Estimates, from a fitted model

For each compound: ML-estimated thermal conductivity λ [W/(m K)]; ML-estimated formation enthalpy [eV/atom]; ML-estimated atomic volume [Å³/atom]; ML-estimated compression modulus [GPa]; ML-estimated highest optical mode frequency [cm-1]
Ni1.9Zn0.1Se3O8, 2.8 -1.05 13.1 49.4 860
CuI2, 1.5 -0.23 32 17.6 180
Pr0.98Sb0.81S0.0121Te1.1979, 8 -1.35 30 61 180
Ti0.89Si0.11N [Fm-3m, cubic], 28 -1.68 9.5 294 670
Au3Na3O12Pr4, 2.2 -2.18 14.4 95 620
O7SSrTe, 1.7 -1.87 14.5 47.8 1200
Zn2Ge, 21 -0.04 18.0 71 190
BP0.3As0.7, 280 -0.31 13.0 156 780
Zr0.9Ti0.1CoSb, 12 -0.77 18.5 134 270
ScSiTe3, 1.8 -0.80 30 30.1 510
As2H4Ni3O10 [C2/c, monoclinic], 4.2 -1.32 10.0 77 2300
AgBr2Na, 0.72 -1.17 25 27.6 120
PtO1.94Se0.06, 27 -0.59 11.2 208 740
CsORb, 1.0 -1.21 29 21.7 270
Sr1.96La0.001F1.04, 15 -2.07 32 27.2 200
Ag2Ba3P6Pd3S22, 1.0 -0.78 23 26.4 620